# Approximate values from a learned model for possibly hypothetical materials

an a-Nb0.9Ga0.1O2.4/gallium nitride gate stack was studied in ML-r²SCAN with hybrid band edges (remark: a learned potential made the glass; this method failed a lab check), where its conduction-band offset ΔEc (insulator relative to the semiconductor) equals 0.8 eV.
Within ML-r2SCAN, the (100) surface of OsBeAs (Pnma) is found to have a vacuum work function of 4.8 eV.
Within ML-HSE06, palladium incorporated on the indium sublattice (Pd_In) in InP (P6_3mc, #186) (remark: further charges may be stable) is found to have an acceptor ionization energy (0/-) of 0.6 eV.
Within ML-r2SCAN, TiMo8 (I4/mmm, #139) is found to have a bulk modulus B0 of 255 GPa.
Silicon incorporated on the gallium sublattice (Si_Ga) in Ga12ZrO20 (I23, #197) (in the growth that favours it most) was studied in ML-r²SCAN with HSE06 band edges (remark: further charges may be stable), where its formation energy (EF = Eg/2) equals -0.9 eV.
Within ML-r²SCAN+rVV10, amorphous Al0.84Hf0.16O0.725N0.57 (remark: a learned potential made the glass) is found to have a modulus of elasticity in tension of 185 GPa.
Within ML-r²SCAN and r²SCAN+rVV10, AgMg2InS4 (Cm, #8) is found to have a static dielectric constant ε0 of 8.
CdSiTe3(111) (P4_2/mnm, #136) (from the bulk band edges) was studied in ML-HSE06, where its VBM depth below vacuum equals 5.6 eV.
KEuCo4P4 (P2_12_12_1, #19) was studied in ML-r2SCAN, where its G-modulus equals 51 GPa.
Within ML-r2SCAN, the (10-11) surface of CuCo6C6 (P6/mmm) is found to have a specific surface energy of 2.0 J/m2.
B1 magnesium oxide (100) deposited on tetragonal copper indium diselenide (110) was studied in ML-r²SCAN+rVV10 with HSE06 band edges, where its barrier height for holes going from the film to the substrate equals -1.7 eV.
The (031) surface of Cu3P8S6Cl3 (Pnma) (from the bulk band edges) was studied in ML-HSE06, where its VBM depth below vacuum equals 6.4 eV.
Within ML-r²SCAN+rVV10, amorphous W50Si38La12 oxynitride with 41% N (remark: a learned potential made the glass) is found to have a material density of 6.2 g/cc.
cubic aluminum antimonide (110) on top of orthorhombic Cu3Sn(021) was studied in ML-r²SCAN+rVV10 (remark: this method failed a lab check), where its interfacial work of separation equals 1.3 J/m2.
Within ML-r2SCAN, Y5Mg13Cu5 (Cmcm, #63) is found to have a G-modulus of 23 GPa.
ScNb3(10-11) (P6_3/mmc, #194) was studied in ML-r2SCAN, where its vacuum work function equals 3.6 eV.